Estimates from a network trained on simulations for known or invented materials

According to ML-r2SCAN, a dilute Te dopant in Cr (space group Im3̄m, No. 229) has a heat of solution from its element of 2.2 eV.
According to ML-r2SCAN+rVV10, trigonal GeO₂(101̄0) deposited on orthorhombic CsPbBr₃(010) (remark: this method failed a lab check) has a work of separation of 1.1 J/m².